Read every value below as a machine-learned estimate of what the stated method would give, not as a calculation or measurement. Some random noise has been added.

The value we adopt for the ML-predicted r2SCAN dopant segregation energy of Ge substituting for Si at the junction of niobium-germanium (A15) and silicon(001) (remark: an idealized interface) is 0.0 eV.
Modelling an interstitial Fe atom at the interface of a-Lu0.8Ti0.2O1.6 on silicon(001) (remark: an idealized interface; a learned potential made the glass) with ML-predicted r2SCAN, one finds that the dopant segregation energy is -0.18 eV.
The segregation energy (energy change on moving the dopant from inside the semiconductor to its most stable interface site) obtained with ML-predicted r2SCAN for the Pt_i defect at the interface of titanium disilicide (C54) on germanium(001) (remark: an idealized interface) is about -3.17 eV.
Q: What is the ML-predicted r2SCAN segregation energy (final minus initial energy as the dopant leaves the semiconductor interior for the best interface site) for the S_i defect at the interface of Be5Au on silicon(001) (remark: an idealized interface)? A: about -3.26 eV.
The ML-predicted r2SCAN data give the solute segregation energy (energy with the dopant at its preferred interface site less that with it in the semiconductor) for B on a host lattice site at the interface of SiGe(110) with an overlayer of palladium monosilicide (MnP type) (remark: an idealized interface) as -0.2 eV.
The interface segregation energy obtained with ML-predicted r2SCAN for the lutetium/silicon(110) heterointerface hosting Bi occupying one Si site (remark: an idealized interface) is about -1.74 eV.
The interfacial segregation energy that ML-predicted r2SCAN assigns to a substitutional S atom at the boundary between germanium(001) and a film of iridium oxide (rutile type) (remark: an idealized interface) is -3.60 eV.
We report the ML-predicted r2SCAN interface segregation energy for an interface between hafnium carbide and germanium(111) containing the Cu_i defect (remark: an idealized interface) as -2.2 eV.
The interfacial segregation energy (energy at the preferred interface site, taking the semiconductor interior as zero) that ML-predicted r2SCAN assigns to Bi on a host lattice site at the interface of a-Sc0.9Hf0.1O1.55 on silicon(001) (remark: an idealized interface; a learned potential made the glass) is -0.4 eV.
At the ML-predicted r2SCAN level, the minimum segregation energy (interface minus semiconductor interior, at the most favourable site) for Zn at a site normally held by Ge placed at the TaMoN-on-germanium(001) interface (remark: an idealized interface) is about -0.9 eV.
What does ML-predicted r2SCAN give for the segregation energy (energy change on moving the dopant from inside the semiconductor to its most stable interface site) of a single W interstitial at the palladium (fcc)/silicon(001) interface (remark: an idealized interface)? about -1.85 eV.
The segregation energy (minimum dopant energy over interface sites minus its energy within the semiconductor) that ML-predicted r2SCAN assigns to the niobium (bcc)/silicon(110) interface with an interstitial vanadium atom (remark: an idealized interface) is about -2.2 eV.
Using ML-predicted r2SCAN, we find that the solute segregation energy (energy with the dopant at its preferred interface site less that with it in the semiconductor) for the Au_i defect placed at the silver-on-germanium(110) interface (remark: an idealized interface) is -1.7 eV.
For P on the Si sublattice at the boundary between silicon(001) and a film of europium (remark: an idealized interface), ML-predicted r2SCAN gives the interface segregation energy (referenced to the dopant inside the semiconductor, negative if the best interface site attracts it) as -1.0 eV.
The ML-predicted r2SCAN result for the interface segregation energy (referenced to the dopant inside the semiconductor, negative if the best interface site attracts it) of the Ni_i defect at the buried interface of calcium monosilicide-covered germanium(110) (remark: an idealized interface) is -0.6 eV.
The ML-predicted r2SCAN value of the bulk-to-interface segregation energy for Se on the Si sublattice at the niobium-germanium (A15)/silicon(111) interface (remark: an idealized interface) is -2.13 eV.
For the bulk-to-interface segregation energy of one S atom in an interstitial position sitting between the magnesium film and the silicon(111) surface (remark: an idealized interface), ML-predicted r2SCAN yields -5.0 eV.
